Surrogate-model predictions for possibly hypothetical materials (not calculations):

With ML-r2SCAN, we obtain for KNaTiO₃ (Cmcm, no. 63) (T = 300 K) an isotopically pure lattice thermal conductivity of 4.8 W/(m K).
With ML-r2SCAN, we obtain for LaSi₂O₄ (I4₁/a, no. 88) a shear modulus of 36.9 GPa.
With ML-r2SCAN with HSE06 band edges, we obtain for a Li dopant on a Ca site in Ca₆GaN₅ (P6₃/mcm, no. 193) (remark: further charges may be stable) a transition level above valence band (0/-1) of 0.74 eV.
With ML-r2SCAN+rVV10 with HSE06 band edges, we obtain for Ir(001) on KCl(110) (rock salt structure) an electron barrier of 2.92 eV.
Calculations on a film of TmTl (111) on MgTe₂O₅ (110) with ML-r2SCAN+rVV10 (remark: this method failed a lab check) yield a work of separation of 4.22 J/m².
With ML-HSE06+SOC, we obtain for the In₀.₁₈₇₅Ga₀.₈₁₂₅As₀.₆₂₅Sb₀.₃₇₅/Al₀.₇₅Ga₀.₂₅As₀.₅₆₂₅Sb₀.₄₃₇₅ heterojunction on InP(001) (remark: this method failed a lab check) an electron barrier from the first layer into the second of 0.65 eV.
Calculations on Zn3InNTe3 (R3m) with ML-r2SCAN+rVV10 yield a bulk modulus of 63 GPa.
With ML-r2SCAN, we obtain for Ba2AlAmO5 (P21) (at 300 K) an isotopically pure lattice thermal conductivity of 1.20 W/(m K).
Calculations on a-SiO₂/(Ce,Nb)O_x/a-HfO₂ (Ce:Nb = 75:25 in the interlayer) with ML-r2SCAN (remark: a learned potential made the glass; this method failed a lab check; the HfO2 is largely crystalline) yield a threshold shift of -0.467 V.
Calculations on amorphous Sb23As24Ga10Se43 with ML-r2SCAN+D3 (remark: a learned potential made the glass) yield an estimated gap without tail states of 1.40 eV.
Calculations on CaAgTeF (P4/nmm, no. 129) with ML-r2SCAN (remark: without LO-TO splitting) yield a highest zone-center phonon of 285 cm⁻¹.
With ML-r2SCAN+rVV10 with HSE06 band edges, we obtain for a FeF₂ (101)/Cu₂CdGeS₄ (110) heterostructure a valence offset (film less substrate) of -0.28 eV.
Calculations on a-SiSbTeS (atomic ratio Si:Sb:Te:S = 15:21:9:55) with ML-r2SCAN+D3 (remark: a learned potential made the glass) yield a formation energy of -0.37 eV/atom.
With ML-r2SCAN+rVV10, we obtain for Na₂CeAcSe₄ (P2/m, no. 10) (T = 300 K) an isotopically pure lattice thermal conductivity of 2.24 W/(m K).
Calculations on single-layer SnS₂ supported on TiN (100) with ML-r2SCAN+rVV10 with HSE06 band edges (remark: this method failed a lab check) yield an electron barrier of 0.13 eV.
With ML-r2SCAN, we obtain for a-SiO₂/(P,V)O_x/a-HfO₂ (P:V = 75:25 in the interlayer) (remark: a learned potential made the glass; this method failed a lab check; the HfO2 is largely crystalline) a threshold shift of -0.457 V.